Estimated by a model fitted to DFT

Fm-3m ZrB12(100) on Pm-3m TlCl(110)
functional: surrogate r2SCAN+rVV10
remark: this method failed a lab check: work of separation
work of separation (WoS): 0.74 J/m2

Pm-3m LaMg(100)/I4/mmm La2BiO2(103) interface
functional: surrogate r2SCAN+rVV10
work of separation (WoS): 1.46 J/m2

Im-3m W(100)/Pnma MgB4(101) interface
functional: surrogate r2SCAN+rVV10
remark: this method failed a lab check: work of separation
work of separation (WoS): 3.84 J/m2

Fm-3m Rh2P(111)/P6/mmm YB2(10-11) interface
functional: surrogate r2SCAN+rVV10
work of separation (WoS): 2.88 J/m2

Im-3m W(100)/Fd-3m ZrW2(111) interface
functional: surrogate r2SCAN+rVV10
work of separation (WoS): 5.74 J/m2

Hf-terminated HfB2(0001)/Cr(110) interface
functional: surrogate r2SCAN+rVV10
remark: this method has passed no lab check, and failed one on pairs that react
interfacial cleavage energy: 4.96 J/m2

P-6m2 MoP(10-10)/P4_2/mnm MgTa2O6(100) interface
functional: surrogate r2SCAN+rVV10
remark: this method failed a lab check: work of separation
work of separation (WoS): 0.58 J/m2

P-62m TaN(10-10) on Fm-3m ZrC(100)
functional: surrogate r2SCAN+rVV10
work of separation (WoS): 2.69 J/m2

I4/mcm Ta5Ge3(110)/Fm-3m RbH(110) interface
functional: surrogate r2SCAN+rVV10
remark: this method failed a lab check: work of separation
work of separation (WoS): 1.24 J/m2

P4/mmm MnAl(001) on P63mc MoN(10-10)
functional: surrogate r2SCAN+rVV10
work of separation (WoS): 3.86 J/m2

Cmcm InI(001) on Pna21 ZnCl2(010)
functional: surrogate r2SCAN+rVV10
work of separation (WoS): 0.39 J/m2

Fm-3m Na2Se(111)/P-3m1 Li2CeP2(0001) interface
functional: surrogate r2SCAN+rVV10
work of separation (WoS): 0.42 J/m2

R-3m RbErS2(0001) on I-42d CuInSe2(110)
functional: surrogate r2SCAN+rVV10
work of separation (WoS): 0.25 J/m2

Pm-3m Cu3Au(100)/R3m GeTe(11-20) interface
functional: surrogate r2SCAN+rVV10
remark: this method failed a lab check: work of separation
work of separation (WoS): 1.71 J/m2

P63/mmc Cr2AlC(0001) on R-3 MgTiO3(01-12)
functional: surrogate r2SCAN+rVV10
remark: this method failed a lab check: work of separation
work of separation (WoS): 2.23 J/m2

P-62m Pd2Ge(10-10)/P2/c ScNbO4(11-1) interface
functional: surrogate r2SCAN+rVV10
remark: this method failed a lab check: work of separation
work of separation (WoS): 0.92 J/m2

R-3c Ti2O3(0001) on Fm-3m PbSe(111)
functional: surrogate r2SCAN+rVV10
remark: this method failed a lab check: work of separation
work of separation (WoS): 1.44 J/m2

Fddd TiGe2(111)/Fddd TiSi2(010) interface
functional: surrogate r2SCAN+rVV10
work of separation (WoS): 2.76 J/m2

P6_3/mmc Cr2AlC(0001)/P6/mmm LaZn5(0001) interface
functional: surrogate r2SCAN+rVV10
work of separation (WoS): 4.07 J/m2

P4/mmm MnIr(112) on Fm-3m HoS(100)
functional: surrogate r2SCAN+rVV10
work of separation (WoS): 2.46 J/m2

P4_2/mnm RuO2(100)/F-43m CdSe(100) interface
functional: surrogate r2SCAN+rVV10
remark: this method failed a lab check: work of separation
work of separation (WoS): 0.52 J/m2

Im-3m K(100) on I4/mcm Fe2B(211)
functional: surrogate r2SCAN+rVV10
work of separation (WoS): 1.14 J/m2

Pm-3m YMg(111)/Fm-3m Co2FeAl(111) interface
functional: surrogate r2SCAN+rVV10
work of separation (WoS): 3.28 J/m2

P6/mmm YGa2(11-20)/R-3m Bi2Te2S(0001) interface
functional: surrogate r2SCAN+rVV10
remark: this method failed a lab check: work of separation
work of separation (WoS): 0.73 J/m2

I4/mcm Ta5Ge3(101)/P-42_1c Pd4Se(100) interface
functional: surrogate r2SCAN+rVV10
work of separation (WoS): 4.25 J/m2

P-1 In4Sn3O12(01-1)/P6_3/mmc MoTe2(0001) interface
functional: surrogate r2SCAN+rVV10
work of separation (WoS): 0.53 J/m2

Pnma PdGe(101) on F-43m CdS(110)
functional: surrogate r2SCAN+rVV10
remark: this method failed a lab check: work of separation
work of separation (WoS): 0.91 J/m2

P42/n Hf3Ge(100) on Fm-3m Co(100)
functional: surrogate r2SCAN+rVV10
work of separation (WoS): 4.06 J/m2

P63/mmc Nb2AlC(0001) on R-3m SrSn2As2(0001)
functional: surrogate r2SCAN+rVV10
work of separation (WoS): 1.97 J/m2

Fm-3m ScSb(100)/P2_13 PdGa(110) interface
functional: surrogate r2SCAN+rVV10
work of separation (WoS): 1.7 J/m2

P6_3/mmc C(0001)/R3m ZrCl2(0001) interface
functional: surrogate r2SCAN+rVV10
remark: this method failed a lab check: work of separation
work of separation (WoS): 0.22 J/m2

P6_3/mcm Zr5Si3(10-10)/Pm-3m VIr3(100) interface
functional: surrogate r2SCAN+rVV10
work of separation (WoS): 5.72 J/m2